Neither calculated nor measured, every value below is a machine-learned model's estimate of what the named method would find. Some random noise has been added.

ML-predicted r2SCAN predicts the segregation energy per dopant atom for a single Be atom replacing Si at the Si(110) face beneath a layer of TaGe2 (remark: an idealized interface) to be -1.25 eV.
Going by ML-predicted HSE06, the pair binding strength (energy by which the neutral pair lies below its separate neutral constituents) for the As-on-O substitution and a vacancy left by a missing Y atom on neighbouring sites in Y2O3 should be 5.0 eV.
With ML-predicted HSE06, the defect-pair binding energy for the nearest-neighbour pair of a single In atom replacing Hf and Fe at a site normally held by Hf in monoclinic HfO2 (remark: all defects neutral) is 0.4 eV.
The segregation energy per dopant atom obtained with ML-predicted r2SCAN for an interface between NiSi (MnP type) and SiGe(001) containing the Pd_i defect (remark: an idealized interface) is -1.8 eV.
The ML-predicted HSE06 result for the pair stabilization energy (energy saved by combining two neutral defects into a neutral complex) of SiGe with the Pt_Si substitutional defect sitting right next to Ca substituting for Si is 0.8 eV.
For a system consisting of an extra Pt atom between lattice sites and a single Pd interstitial on neighbouring sites in HfSiO4 (I41/amd), the ML-predicted HSE06 pair binding energy (energy of the isolated neutral defects minus that of the neutral pair) is 2.1 eV.
The ML-predicted HSE06 pair binding energy (energy of the isolated neutral defects minus that of the neutral pair) for SrTiO3 containing In substituting for Ti and the Ca-on-Ti substitution as nearest neighbours is -0.58 eV.
The value we adopt for the ML-predicted r2SCAN solute segregation energy (energy with the dopant at its preferred interface site less that with it in the semiconductor) of the Y3Ge5/Si(111) heterointerface hosting interstitial Zr (remark: an idealized interface) is -0.4 eV.
Entry for the nearest-neighbour pair of Te on a host lattice site and substitutional Sb in silicon: ML-predicted HSE06 neutral complex binding energy = about 0.3 eV.
Turning to SiGe (F-43m) with a single Hf atom replacing Si sitting right next to the Pd_Si substitutional defect, the ML-predicted HSE06 binding energy (cost of moving the two defects far apart, all species neutral) amounts to about 1.21 eV.
In ML-predicted HSE06, the overall binding energy associated with a vacancy decorated with one Ga and three As on adjacent substitutional sites in Si (Fd-3m) (remark: all defects neutral) is about 6.7 eV.
In the case of the first-neighbour pair formed by interstitial W and interstitial Li in LaAlO3 (R-3c), the pair binding energy (neutral charge states, negative if unbound) from ML-predicted HSE06 is 0.94 eV.
The ML-predicted r2SCAN prediction for the energy of segregation (dopant at the optimal interface site minus dopant in the semiconductor) of the Ni_i defect at the buried interface of WGe2 (MoSi2 type)-covered Si(001) (remark: an idealized interface) is -1.5 eV.
ML-predicted r2SCAN | Sn(100)/LaGaO3(120) (orthorhombic perovskite structure) with 1.4e15 C atoms per square centimetre between film and substrate (remark: not checked against measurements) | work of adhesion (energy per area to part the interface into relaxed surfaces, leaving the impurity where the energy is lower) | 0.0 J/m²
With the ML-predicted HSE06 functional, the pair stabilization energy (energy saved by combining two neutral defects into a neutral complex) for a complex of a single Sb atom replacing Ge and Pd substituting for Si at nearest-neighbour separation in SiGe works out to 1.68 eV.
With ML-predicted HSE06, the interstitial binding energy (relative to the existing neutral cluster and a distant neutral interstitial, positive if bound) for an extra F atom between lattice sites bound to the BiV cluster in silicon is 2.5 eV.
For one Ti atom in an interstitial position and Zn substituting for B in adjacent positions in the BAs (F-43m) lattice, the neutral-pair binding energy at the ML-predicted HSE06 level of theory is 2.4 eV.
